# ML estimates for materials that may not exist

formula, space group, functional, predicted band-gap energy [eV]
BaFNZn, I4_1md, ML-HSE06, 1.92
PdS6Zr3, R-3, ML-HSE06, 0.21